ML estimates for real and hypothetical materials (not simulated directly)

crystal & symmetry & theory & static relative permittivity \\
\hline
triclinic Ta$_{2}$MgLi$_{18}$O$_{18}$ & P$\bar{1}$, no. 2 & ML-DFT (r2SCAN) & 13.3 \\
clinometaborite (HBO$_{2}$) & - & ML-DFT (r2SCAN) & 4.49 \\
cubic TiBiAcSrO$_{6}$ & F$\bar{4}$3m, no. 216 & ML-hybrid DFT (HSE06) & 119 \\
orthorhombic GaGdO$_{3}$ & Imma, no. 74 & ML-DFT (r2SCAN) & 27.7 \\
NbOF & P-1 & ML-DFT (r2SCAN) & 14.2 \\
triclinic Cr$_{3}$MnCs$_{3}$Si$_{4}$O$_{16}$ & P$\bar{1}$, no. 2 & ML-r2SCAN+U, with HSE06's ε∞ & 7.2 \\
rhombohedral ScNdLa$_{2}$O$_{6}$ & R$\bar{3}$, no. 148 & ML-DFT (r2SCAN) & 38.6 \\
rhombohedral In$_{6}$TeO$_{12}$ & R$\bar{3}$, no. 148 & ML-DFT (r2SCAN) & 15.4 \\